Values estimated by a neural network for known or invented materials (not simulated directly).

With ML-r2SCAN with HSE06 band edges, we obtain for the AlN(0001)–Y2Au interface (remark: this method failed a lab check) an n-type barrier height of 2.54 eV.

Calculations on the Si(100)–TiRh3 interface with ML-r2SCAN with HSE06 band edges (remark: this method failed a lab check) yield an n-type barrier height of 0.59 eV.